Formula; Symmetry; Case; Method; Remark; Result
tetragonal LaNbO4; -; H interstitial defect (H_i), in the growth that favours it most; ML-r²SCAN with HSE06 band edges; further charges may be stable; energy of defect formation with the Fermi level at the gap centre 0.93 eV
Li4FeN2; P-1; Li vacancy, in the growth that favours it most; ML-r²SCAN with HSE06 band edges; further charges may be stable; energy of defect formation with the Fermi level at the gap centre 0.95 eV
BaPd2S4; No. 11; H interstitial defect (H_i), in the growth that favours it most; ML-r²SCAN with HSE06 band edges; further charges may be stable; energy of defect formation with the Fermi level at the gap centre 1.15 eV
Hg3TeS2; No. 154; Hg interstitial (Hg_i), in the growth that favours it most; ML-r²SCAN+rVV10 with HSE06 band edges; further charges may be stable; energy of defect formation with the Fermi level at the gap centre 0.90 eV
Er2InAuSe2S4; I-42d; interstitial In, in the growth that favours it most; ML-r²SCAN with HSE06 band edges; further charges may be stable; energy of defect formation with the Fermi level at the gap centre 1.96 eV
Ag2MgGeTe4; No. 121; H interstitial defect (H_i); an ML model of the study of a defect (r²SCAN+rVV10, against HSE06's band edges); further charges may be stable; E_f(defect) at EF = (EV + EC)/2 for the most favorable chemical potentials 1.61 eV
ordered In0.2Al0.8P; No. 44; Al vacancy (V_Al), in the growth that favours it most; ML-r²SCAN with HSE06 band edges; further charges may be stable; energy of defect formation with the Fermi level at the gap centre 3.42 eV
Be4PoTe3; P-43m; interstitial H; an ML model of the study of a defect (r²SCAN+rVV10, against HSE06's band edges); further charges may be stable; E_f(defect) at EF = (EV + EC)/2 for the most favorable chemical potentials 1.64 eV
InGaSe3; Cmc21; Zn on Ga's site, in the growth that favours it most; ML-r²SCAN+rVV10 with HSE06 band edges; further charges may be stable; energy of defect formation with the Fermi level at the gap centre 0.47 eV
RuTeSe; No. 31; Ca at the Ru position (Ca_Ru); an ML model of the study of a defect (r²SCAN+rVV10, against HSE06's band edges); further charges may be stable; E_f(defect) at EF = (EV + EC)/2 for the most favorable chemical potentials 2.55 eV
SiC; No. 216; Mn at the Si position (Mn_Si); an ML model of the study of a defect (r²SCAN, against HSE06's band edges); further charges may be stable; E_f(defect) at EF = (EV + EC)/2 for the most favorable chemical potentials 2.36 eV
Ba2LaBiO6; C2/m; La on Ba's site, in the growth that favours it most; ML-r²SCAN with HSE06 band edges; further charges may be stable; energy of defect formation with the Fermi level at the gap centre 0.08 eV